However they are worded, all statements below give machine-learned estimates of the named method's results, not calculations or measurements. Some random noise has been added.

The surrogate r²SCAN data give the segregation energy (minimum dopant energy over interface sites minus its energy within the semiconductor) for an extra W atom between lattice sites where Mg meets Si(111) (remark: an idealized interface) as -0.74 eV.
The short answer is that the surrogate r²SCAN relaxed work of separation (cost per unit area of detaching the film, with the impurity on the more favourable face) for the Ru(0001)/TaB(111) (CrB structure) junction incorporating an amount of Cl equivalent to 0.60 ML (remark: not checked against measurements) is 0.4 J/m2.
The surrogate r²SCAN number for the relaxed film-substrate work of separation of the CuPd(110)/MgF₂(101) (rutile structure) stack with 6.9e14 atoms/cm² of F between the layers (remark: not checked against measurements) is 0.74 J/m2.
Q: What is the surrogate r2SCAN+rVV10 relaxed film-substrate work of separation for LiF(110) (rock salt structure) covered first with a sheet density of 9.0e14 O atoms per cm² and then with Rh(111) (remark: this method failed a lab check: a work of adhesion's change between two substrates)? A: about 0.4 J/m2.
Surrogate HSE puts the binding energy Eb for neutral defects (positive = bound) for a defect pair of Co at the Ti position and the Ru interstitial in anatase (TiO2) at 3.48 eV.
Result for interstitial Sc at the ScGe/SiGe(001) interface (remark: an idealized interface), surrogate r²SCAN level, segregation energy (minimum dopant energy over interface sites minus its energy within the semiconductor): -1.33 eV.
As for the Zr(0001)/Ti-terminated TiB₂(0001) (aluminium diboride structure) interface after the addition of 11.7 Si atoms per square nanometre (remark: this method has passed no lab check, and failed one on pairs that react), the interfacial work of separation with surrogate r2SCAN+rVV10 comes out at about 5.0 J/m2.
Within surrogate HSE, the incremental binding energy (separate cluster and interstitial minus the combined complex, all neutral) for O at an interstitial site held at the dopant-decorated vacancy Ge2V in diamond cubic Si (Fd-3m) comes to about 2.8 eV.
Within the surrogate r2SCAN+rVV10 approximation, the relaxed separation energy per unit area for Cu₃Au(111) on Al-terminated Ti₂AlN(0001) (211 MAX structure) with N at 14.1 atoms per nm² between them (remark: this method has passed no lab check, and failed one on pairs that react) takes the value 0.6 J/m2.
Modelling one Ru atom in an interstitial position at the boundary between Si(110) and a film of ScNi₂Ga (relaxed from COD 1523490) (remark: an idealized interface) with surrogate r²SCAN, one finds that the segregation energy per atom (most stable interface position minus a position inside the semiconductor) is about -2.67 eV.
[surrogate HSE] The binding energy (positive if they attract) (between neutral defects) for Nᵢ–Feᵢ in silicon-I is about 1.39 eV.
Checked the surrogate HSE binding energy (positive if they attract) (between neutral defects) for cobalt replacing hafnium adjacent to the oxygen self-interstitial (Co_Hf–O_i) in ferroelectric orthorhombic hafnium dioxide and got 1.15 eV.
Result for S on the Si sublattice at the ZrCu₅/Si(111) interface (remark: an idealized interface), surrogate r²SCAN level, interfacial segregation energy (energy at the preferred interface site, taking the semiconductor interior as zero): -2.25 eV.
At the surrogate HSE level, the E_bind for neutral defects (positive if bound) for the vacancy-Ti pair (V_O–Ti_Sn) in rutile tin dioxide (P4₂/mnm) is about 0.5 eV.
